Neural-network predictions for real and hypothetical materials (not simulated directly):

Task: estimate the ML-r2SCAN, quasi-harmonic to first order result for Ir3Rh4Tc in P4/mmm.
Answer: average linear CTE at room temperature (r2SCAN) 7.5 ppm/°C

Q: What does ML-r2SCAN, quasi-harmonic to first order give for Al2C3N2Th3 in P63/mmc?
A: The average linear CTE at room temperature (r2SCAN) is 7.0 ppm/°C.

Task: estimate the ML-r2SCAN, quasi-harmonic to first order result for AsCdSb in Cccm.
Answer: average linear CTE at room temperature (r2SCAN) 14.8 ppm/°C

Task: estimate the ML-r2SCAN, quasi-harmonic to first order result for Al3Ge3Hf2PtRu3 in Pm.
Answer: average linear CTE at room temperature (r2SCAN) 8.2 ppm/°C

Task: estimate the ML-r2SCAN, quasi-harmonic to first order result for LiB2O4 in I-42m.
Answer: average linear CTE at room temperature (r2SCAN) 7.1 ppm/°C

Task: estimate the ML-r2SCAN, quasi-harmonic to first order result for CCuFe in P3m1.
Answer: average linear CTE at room temperature (r2SCAN) 10.6 ppm/°C

Q: What does ML-r2SCAN, quasi-harmonic to first order give for C18H9N5 in P-1?
A: The average linear CTE at room temperature (r2SCAN) is 19.4 ppm/°C.

Task: estimate the ML-r2SCAN+rVV10, quasi-harmonic to first order result for In5TeZn3 in P-4m2.
Answer: average linear CTE at room temperature (r2SCAN) 18.6 ppm/°C

Q: What does ML-r2SCAN+rVV10 give for Ag3Ba2Se3Sn in P63/mmc?
A: The mean linear CTE at room temperature is 18.1 ppm/°C.

Task: estimate the ML-r2SCAN meta-GGA result for PdSe in P42/mmc.
Answer: mean linear CTE at room temperature 5.2 ppm/°C

Q: What does ML-r2SCAN+rVV10, quasi-harmonic to first order give for Al3Ge in Pm-3m?
A: The average linear CTE at room temperature (r2SCAN) is 23.5 ppm/°C.

Q: What does ML-r2SCAN meta-GGA give for YPO4 in C2/c?
A: The mean linear CTE at room temperature is 7.9 ppm/°C.

Task: estimate the ML-r2SCAN meta-GGA result for AsCuOTm in P4/nmm.
Answer: mean linear CTE at room temperature 13.4 ppm/°C

Task: estimate the ML-r2SCAN, quasi-harmonic to first order result for La3Al11 in Immm.
Answer: average linear CTE at room temperature (r2SCAN) 13.6 ppm/°C

Task: estimate the ML-r2SCAN, quasi-harmonic to first order result for ScAu4In in C2/m.
Answer: average linear CTE at room temperature (r2SCAN) 16.6 ppm/°C

Q: What does ML-r2SCAN, quasi-harmonic to first order give for GaLiO4Si in Imma?
A: The average linear CTE at room temperature (r2SCAN) is 8.5 ppm/°C.

Q: What does ML-r2SCAN, quasi-harmonic to first order give for Hf2Ni in Cmcm?
A: The average linear CTE at room temperature (r2SCAN) is 8.7 ppm/°C.

Task: estimate the ML-r2SCAN meta-GGA result for Mo3Sn in Pm-3n.
Answer: mean linear CTE at room temperature 6.6 ppm/°C

Task: estimate the ML-r2SCAN meta-GGA result for Hf18Mn3Fe15Rh in I4/mmm.
Answer: mean linear CTE at room temperature 7.4 ppm/°C

Q: What does ML-r2SCAN, quasi-harmonic to first order give for AlGe4 in I4/m?
A: The average linear CTE at room temperature (r2SCAN) is 9.7 ppm/°C.

Task: estimate the ML-r2SCAN meta-GGA result for FeSi2 in P4/mmm.
Answer: mean linear CTE at room temperature 8.1 ppm/°C

Q: What does ML-r2SCAN meta-GGA give for Nd6O15Sn2Ti in Pnma?
A: The mean linear CTE at room temperature is 7.8 ppm/°C.

Task: estimate the ML-r2SCAN, quasi-harmonic to first order result for MgNb8O14 in Pbam.
Answer: average linear CTE at room temperature (r2SCAN) 5.3 ppm/°C

Task: estimate the ML-r2SCAN+rVV10 result for AsIn8N3P3Sb in Cm.
Answer: mean linear CTE at room temperature 4.7 ppm/°C

Task: estimate the ML-r2SCAN meta-GGA result for Fe9GaGe2 in P63/mmc.
Answer: mean linear CTE at room temperature 13.6 ppm/°C

Q: What does ML-r2SCAN, quasi-harmonic to first order give for cubic pyrochlore Ca2Nb2O7?
A: The average linear CTE at room temperature (r2SCAN) is 10.3 ppm/°C.

Q: What does ML-r2SCAN, quasi-harmonic to first order give for CrFe2MnRu2S8 in I4/mmm?
A: The average linear CTE at room temperature (r2SCAN) is 7.6 ppm/°C.

Task: estimate the ML-r2SCAN+rVV10, quasi-harmonic to first order result for FNa in Fm-3m.
Answer: average linear CTE at room temperature (r2SCAN) 29.4 ppm/°C

Q: What does ML-r2SCAN meta-GGA give for Zn3Ga2Co4Ni6Ge5 in Cmmm?
A: The mean linear CTE at room temperature is 14.4 ppm/°C.

Q: What does ML-r2SCAN, quasi-harmonic to first order give for N2Na2Ti in Ibam?
A: The average linear CTE at room temperature (r2SCAN) is 15.1 ppm/°C.

Q: What does ML-r2SCAN, quasi-harmonic to first order give for Ge2N5Nb2 in P63/mmc?
A: The average linear CTE at room temperature (r2SCAN) is 6.8 ppm/°C.

Task: estimate the ML-r2SCAN, quasi-harmonic to first order result for ZrFe5NO in Cmmm.
Answer: average linear CTE at room temperature (r2SCAN) 9.3 ppm/°C